# Output of a DFT surrogate for materials that may not exist

compound, space group, functional, remark, predicted E_gap [eV]
KGeON, Pca21, ML-DD-RSH-CAM with spin-orbit coupling, -, 5.92
monoclinic BiO7SrW2, C2/c, ML-HSE06, -, 0.00
Ga2GeS, I-42d, ML-DD-r2SCANH with spin-orbit coupling, -, 1.58
tetragonal Ac5RaSb2Te4, P4/mmm, ML-HSE06, -, 0.00
monoclinic Ca2F8SnZn, P2/m, ML-HSE06, -, 4.63
orthorhombic As3Ca3Ga, Pnma, ML-GW (G0W0@r2SCAN), -, 1.37
orthorhombic IrSbZn2, Pmmm, ML-HSE06, -, 0.00
triclinic C12H8Cl2O9Pb2S2, P-1, ML-HSE06, -, 4.20
CoAl5Te3O18, P42nm, ML-GW (G0W0@HSE06), -, 4.22
C8H20N2O9, C2/c, ML-HSE06, -, 6.47
triclinic Gd3Lu5O12, P1, ML-HSE06, -, 5.32
double perovskite IrO6Sr2Y, P2_1/c, ML-HSE06, -, 0.97
monoclinic AsCu3SSe2Ti, Cm, ML-DD-RSH-CAM with spin-orbit coupling, -, 1.02
Hf9Mg3ZnPd14Au6, C2/m, ML-HSE06, -, 0.00
rhombohedral NdO12Sb5, R-3m, ML-HSE06, 4f levels left out, 4.83
orthorhombic AgNb3O10Pb2, Cmme, ML-HSE06, -, 2.71
tetragonal Br4InTl5, I4/mmm, ML-HSE06, -, 1.17
monoclinic Br6OsPb, C2/c, ML-HSE06, -, 1.33
Al2GeO5, Pnma, ML-HSE06, -, 5.73
monoclinic CsMgP, C2/m, ML-HSE06, -, 1.87
Ba2VReO8, C2221, ML-DD-r2SCANH with spin-orbit coupling, -, 5.58
Pb2SeS, Cm, ML-HSE06, -, 1.01
rhombohedral Sc6Se5, R3m, ML-HSE06, -, 0.00
monoclinic O5PTa, C2/c, ML-HSE06, -, 5.17
Rb2Ag2HfS4, Pnnm, ML-HSE06, -, 2.72
triclinic Ag2F15Hg3Rb4, P-1, ML-HSE06, -, 1.47
hexagonal NRh2, P6_3/mmc, ML-HSE06, -, 0.00
monoclinic Ir6NiSn, C2/m, ML-HSE06, -, 0.00
cubic HgK8Sb4Sn, I2_13, ML-HSE06, -, 1.35
monoclinic Cs2IO6Rb3, C2/m, ML-HSE06, -, 3.40
triclinic C26H28CoF2N4O10, P-1, ML-HSE06, -, 3.56
triclinic Co2MnO6, P-1, ML-HSE06, -, 2.58